Estimates, from a fitted model

Columns: ML-estimated thermal conductivity κ [W/(m K)]; ML-estimated Vickers hardness [GPa]; ML-estimated Debye temperature [K]; ML-estimated mean atomic volume [Å³]; ML-estimated linear thermal expansion coefficient [10⁻⁶ K⁻¹]
Gd2.95Pb0.05Al5O12, 7.5 14.6 621 11.1 7.1
Mn17S18, 6.5 1.74 298 20 8
RbAlS2, 1.66 1.31 218 27 22
CaC6O10, 3.11 2.98 342 13.6 17
Ca3La2Sn3As8, 1.24 3.43 256 26 13
Mg0.93Si2Sm2.07, 9.2 5.9 370 23 12
CsAg9Se5, 0.204 0.52 149 23 24
RbLaIr2O6 (Pm-3m), 2.71 9.2 342 13.1 9
KBaSb2F13, 1.17 1.39 219 15.8 24
Gd2.99Pb0.01Fe5O12, 4.58 10.8 496 12.1 8
Zn0.8Mg0.2Se (P63mc), 4.08 1.69 265 23 7.4
Bi1.74In0.26Se3, 0.63 1.09 170 28 15
cubic perovskite RbSrF3, 2.33 0.91 296 20 21
IN, 2.59 0.82 120 28 43
Ba0.85Sr0.15Al2Ge2O8, 2.49 6.1 403 15.1 5.2
Mn0.83Ge0.93Bi1.99Se3.5Te1.5, 0.64 1.02 172 27 14